1. rhombohedral YZr₄S₈ [R-3m]: ML-r2SCAN bulk modulus 63 GPa
2. triclinic Sr₂ZnIrO₆ [P-1], Li-for-Sr substitution, Δμ at the growth limit of lowest defect ΔHf: ML-r²SCAN with HSE06 band edges (remark: further charges may be stable) formation energy with Fermi level in mid gap 1.91 eV
3. orthorhombic Ba₄GeSiS₈ [Pmc2₁]: ML-r²SCAN+rVV10, without spin-orbit coupling, over all directions electron effective mass 0.91 electron masses
4. orthorhombic YC₆N₉ [Cmcm], (C_N + N_C) defect complex, charge: 0: ML-r2SCAN energy to exchange two nearby atoms 2.01 eV
5. amorphous 66.7SiO₂–25.3P₂O₅–8La₂O₃ (mol%): ML-r²SCAN+rVV10 (remark: a learned potential made the glass) density 2.83 g/cm³
6. ZrN [P63/mmc], (10-10) surface: ML-r2SCAN work function 3.21 eV
7. a-Ge₁₇Se₅₉Te₂₄: ML-r²SCAN+rVV10 (remark: a learned potential made the glass) density 4.62 g/cm³
8. amorphous Si0.9Ba0.1O1.9 on GaN: ML-r²SCAN with hybrid band edges (remark: a learned potential made the glass; this method failed a lab check) electron barrier 3.55 eV
9. PbTe [Fm-3m], interstitial Pb: ML-DD-RSH-CAM (remark: further charges may be stable) transition level above valence band (+1/0) 0.94 eV
10. ZrO2 [Fddd], (100) surface: an ML model of the study of adsorption in HSE06+D4 (starting from r²SCAN's structures) adsorption energy of CO by HSE06+D4 -0.41 eV
11. LaYO₃/KTa₀.₅Nb₀.₅O₃ heterojunction, coherently strained to (001)-oriented BaSnO₃: an ML model of a dielectric-dependent hybrid + spin-orbit coupling (remark: this method failed a lab check) electron barrier from the first layer into the second -3.48 eV
12. a-Ga₀.₇Al₀.₃O₁.₅/GaN gate stack: ML-r²SCAN with hybrid band edges (remark: a learned potential made the glass; this method failed a lab check) electron barrier 0.89 eV